Estimated by a model fitted to DFT

We ran surrogate r²SCAN+rVV10 on a film of V6C5(0001) on Sm2O2S(0001) (remark: this method failed a lab check: work of separation) and found that its ideal work of separation is 2.29 J/m^2.
When Fdd2 TiP2S6(110) on R-3m MgCN2(01-12) is calculated with surrogate r²SCAN+rVV10, the ideal work of separation is 0.3 J/m^2.
When Pnma SrRuO3(100) on Fm-3m HoS(100) is calculated with surrogate r²SCAN+rVV10, the ideal work of separation is 2.47 J/m^2.
We ran surrogate r²SCAN+rVV10 on P6/mmm YSi2(11-20) on P42/mmc PtS(100) (remark: this method failed a lab check: work of separation) and found that its ideal work of separation is 2.2 J/m^2.
We ran surrogate r²SCAN+rVV10 on a film of Mn5Ge3(10-10) on monoclinic BiVO4(010) (remark: this method failed a lab check: work of separation) and found that its ideal work of separation is 1.21 J/m^2.
When a film of Pb(100) on TiSi(210) is calculated with surrogate r²SCAN+rVV10, the ideal work of separation is 1.26 J/m^2.
We ran surrogate r²SCAN+rVV10 on a film of FeNi3(100) on PdTe2(0001) and found that its ideal work of separation is 2.34 J/m^2.
We ran surrogate r²SCAN+rVV10 on a film of K(111) on LaRh2(100) and found that its ideal work of separation is 1.03 J/m^2.
When a film of InAs(100) on Ca4Al6O13(100) is calculated with surrogate r²SCAN+rVV10, the ideal work of separation is 0.84 J/m^2.
We ran surrogate r²SCAN+rVV10 on a film of Ca(111) on AlB2(10-12) and found that its ideal work of separation is 2.47 J/m^2.
We ran surrogate r²SCAN+rVV10 on Fd-3m YNi2(111) on Pa-3 RuSe2(100) (remark: this method failed a lab check: work of separation) and found that its ideal work of separation is 2.73 J/m^2.
We ran surrogate r²SCAN+rVV10 on a film of Zr3O(0001) on CuAl2(211) and found that its ideal work of separation is 3.62 J/m^2.
We ran surrogate r²SCAN+rVV10 on a film of MoC(10-11) on GaSe(0001) [P6_3/mmc] (remark: this method failed a lab check: work of separation) and found that its ideal work of separation is 0.8 J/m^2.
When Cmcm NbB(010) on P63/mmc GaSe(0001) is calculated with surrogate r²SCAN+rVV10 (remark: this method failed a lab check: work of separation), the ideal work of separation is 1.6 J/m^2.
We ran surrogate r²SCAN+rVV10 on a film of cubic GeTe(100) on Ge(111) and found that its ideal work of separation is 1.28 J/m^2.
When a film of Ta2C(01-11) on SiC(110) [F-43m] is calculated with surrogate r²SCAN+rVV10 (remark: this method failed a lab check: work of separation), the ideal work of separation is 3.37 J/m^2.
We ran surrogate r²SCAN+rVV10 on Pm-3m MgPd(110) on Pnma LaFeO3(100) (remark: this method failed a lab check: work of separation) and found that its ideal work of separation is 1.75 J/m^2.
We ran surrogate r²SCAN+rVV10 on a film of NbSi2(0001) on Au(100) and found that its ideal work of separation is 2.88 J/m^2.
When R-3c Ti2O3(01-12) on C2/m TaSb2(20-1) is calculated with surrogate r²SCAN+rVV10, the ideal work of separation is 1.42 J/m^2.
We ran surrogate r²SCAN+rVV10 on a film of MoP(0001) on Cu2ZnSiS4(010) (remark: this method failed a lab check: work of separation) and found that its ideal work of separation is 2.12 J/m^2.
When a film of NiSi2(111) on TaSi2(10-10) is calculated with surrogate r²SCAN+rVV10, the ideal work of separation is 2.77 J/m^2.
When a film of CoGe2(110) on ZrIr3(110) is calculated with surrogate r²SCAN+rVV10, the ideal work of separation is 4.46 J/m^2.
We ran surrogate r²SCAN+rVV10 on a film of HgPo(110) on Nb3Se4(10-10) and found that its ideal work of separation is 1.09 J/m^2.
When P63/mmc Pt2Si3(10-10) on I4/mmm In(101) is calculated with surrogate r²SCAN+rVV10, the ideal work of separation is 1.36 J/m^2.